Estimated by a model fitted to DFT

{"formula": "WC-type MoP(0001) grown on Pu2C3-type Y2C3(100)", "xc": "surrogate r²SCAN+rVV10", "work per unit area to separate the interface into two free surfaces [J m⁻²]": 3.1}
{"formula": "Hf(0001) on Bi2O3(010) (bismite structure)", "xc": "surrogate r²SCAN+rVV10", "remark": "this method failed a lab check: a work of adhesion's change between two substrates", "reversible work per unit area to separate the interface into two free surfaces [J m⁻²]": 2.8}
{"formula": "fcc Ac(110) grown on orthorhombic InGaN2(100) [wurtzite (11-20)]", "xc": "surrogate r²SCAN+rVV10", "remark": "this method failed a lab check: work of separation", "work per unit area to separate the interface into two free surfaces [J m⁻²]": 2.6}
{"formula": "scheelite CaWO4(101) grown on spinel ZnRh2O4(111)", "xc": "surrogate r²SCAN+rVV10", "work per unit area to separate the interface into two free surfaces [J m⁻²]": 1.6}
{"formula": "orthorhombic Pb2OClF(010) grown on tetragonal Sr3Ti2O7(001)", "xc": "surrogate r²SCAN+rVV10", "work per unit area to separate the interface into two free surfaces [J m⁻²]": 0.3}
{"formula": "L10 NbIr(101) grown on matlockite-type PbBrF(001)", "xc": "surrogate r²SCAN+rVV10", "remark": "this method failed a lab check: work of separation", "work per unit area to separate the interface into two free surfaces [J m⁻²]": 0.9}
{"formula": "fcc Ag(110) grown on cubic Ca(110)", "xc": "surrogate r²SCAN+rVV10", "work per unit area to separate the interface into two free surfaces [J m⁻²]": 2}
{"formula": "fcc Cu(111) grown on cubic K2Pt(111)", "xc": "surrogate r²SCAN+rVV10", "remark": "this method failed a lab check: work of separation", "work per unit area to separate the interface into two free surfaces [J m⁻²]": 1.3}
{"formula": "Pm-3m PrMg(110) on P42/nmc Nb4O5(100)", "xc": "surrogate r²SCAN+rVV10", "work per unit area to separate the interface into two free surfaces [J m⁻²]": 2.8}
{"formula": "hexagonal La(0001) grown on hexagonal Nb2AlC(0001)", "xc": "surrogate r²SCAN+rVV10", "work per unit area to separate the interface into two free surfaces [J m⁻²]": 3.1}
{"formula": "R-3m GaGeTe(0001) on R3m Sb2TeSe2(0001)", "xc": "surrogate r²SCAN+rVV10", "work per unit area to separate the interface into two free surfaces [J m⁻²]": 0.3}
{"formula": "β-Ta2N(10-10) grown on cubic PbS(110)", "xc": "surrogate r²SCAN+rVV10", "remark": "this method failed a lab check: work of separation", "work per unit area to separate the interface into two free surfaces [J m⁻²]": 2.2}
{"formula": "rhombohedral AlF3(10-14) grown on monoclinic SrGa4O7(001)", "xc": "surrogate r²SCAN+rVV10", "work per unit area to separate the interface into two free surfaces [J m⁻²]": 1.6}
{"formula": "rhombohedral Y2C(0001) grown on B2 TbMg(110)", "xc": "surrogate r²SCAN+rVV10", "work per unit area to separate the interface into two free surfaces [J m⁻²]": 1.6}
{"formula": "bcc W(110) grown on tetragonal CaO2(001)", "xc": "surrogate r²SCAN+rVV10", "remark": "this method failed a lab check: work of separation", "work per unit area to separate the interface into two free surfaces [J m⁻²]": 6.9}
{"formula": "rhombohedral NiS(11-20) grown on cubic ZnS(110)", "xc": "surrogate r²SCAN+rVV10", "remark": "this method failed a lab check: work of separation", "work per unit area to separate the interface into two free surfaces [J m⁻²]": 1.1}